Estimates, from a fitted model

Columns: ML-estimated lattice constant [Å]; ML-estimated melting point [K]; ML-estimated Young modulus [gigapascals]; ML-estimated Debye temperature Θ_D [kelvin]
hexagonal Hf2SRb (P63/mmc) 3.844 1800 90 220
hexagonal ZrNi2H2 (P6/mmm) 3.821 1300 138 414
cubic Zn0.9Cd0.1Se (F-43m) 5.998 1600 71 262
tetragonal Pb0.4Ca0.297La0.003Sr0.3MoO4 (I41/a) 5.345 1500 82 316
Fm-3m AlMoPd2 5.435 1700 177 297
cubic Pr1.67La0.33Zr2O7 (Fd-3m) 11.14 2400 217 504
tetragonal Ga8Al (I4/mmm) 8.84 400 69 266
cubic V3Ga0.89Sn0.11 (Pm-3n) 5.343 1700 162 407